Output of a DFT surrogate.

At the ML-r2SCAN+rVV10 level, BaY4Al2Hg2N6O3 (Pnma, no. 62) shows a formation energy from the elements of -1.9 eV/atom.

According to ML-r2SCAN meta-GGA, Mg12AlGa2Sn (P4/mmm) has a formation energy from the elements of -0.1 eV/atom.

According to ML-r2SCAN meta-GGA, Ra2AgBiTi4O12 (Amm2, no. 38) has a formation energy from the elements of -2.9 eV/atom.

At the ML-r2SCAN meta-GGA level, Mn2TiSiO8 (I-4) shows a formation energy from the elements of -2.4 eV/atom.

At the ML-r2SCAN meta-GGA level, Zr4InHgAsSe6 (R3m, no. 160) shows a formation energy from the elements of -1.2 eV/atom.

According to ML-r2SCAN meta-GGA, BaMgHg4AuF16 (P21/m) has a formation energy from the elements of -2.1 eV/atom.

At the ML-r2SCAN+rVV10 level, ZnAlPSe (Pca21, no. 29) shows a formation energy from the elements of -0.8 eV/atom.

According to ML-DFT (PBEsol), Ho3ReO7 (C2221, no. 20) has a formation energy from the elements of -3.1 eV/atom.

According to ML-r2SCAN meta-GGA, Ca5Sb3Pd8 (F-43m, no. 216) has a formation energy from the elements of -0.8 eV/atom.

At the ML-r2SCAN meta-GGA level, Sc2Co2SnSb (P-4m2) shows a formation energy from the elements of -0.6 eV/atom.

At the ML-r2SCAN meta-GGA level, HfTa2Mo (Immm, no. 71) shows a formation energy from the elements of -0.1 eV/atom.

According to ML-r2SCAN+rVV10, Ba4RhSe (C2/m, no. 12) has a formation energy from the elements of -0.9 eV/atom.

At the ML-r2SCAN+rVV10 level, As10Te3 (R-3m, no. 166) shows a formation energy from the elements of 0.0 eV/atom.

According to ML-r2SCAN meta-GGA, Sc2ZrCo3 (P-3m1, no. 164) has a formation energy from the elements of -0.3 eV/atom.

According to ML-r2SCAN meta-GGA, Ba2Au3Zn (Pmm2, no. 25) has a formation energy from the elements of -0.7 eV/atom.

According to ML-r2SCAN+rVV10, Ba7CuIr2 (Cm) has a formation energy from the elements of -0.1 eV/atom.